Surrogate-model predictions

HfO2, B on Hf moving with a neighbouring V_Hf [-5], polar orthorhombic | surrogate HSE06 | diffusion barrier 2.41 eV
zinc-blende GaAs in F-43m, sodium interstitial beside potassium replacing a gallium atom | estimated HSE06 | fixed-charge binding energy for K_Ga(-2) + Na_i(+1) → K_Ga–Na_i(-1) 0.83 eV
zinc-blende InP, F_P-Ga_P complex | ML-predicted HSE06 | binding energy when E_F lies at the conduction band's bottom 0.73 eV
β-Si3N4, nearest-neighbour configuration of In occupying one Si site and Si substituting for N | surrogate HSE06 | charge-neutral pair binding energy 3.98 eV